Estimates from a network trained on simulations for known or invented materials (not calculations):

We ran ML-r2SCAN+rVV10 with HSE06 band edges on a La substitutional on Sb in Ag3SbSe4 in Pmn2_1 (remark: further charges may be stable) and found that its charge-state transition level (+/0) referenced to the VBM is 0.20 eV.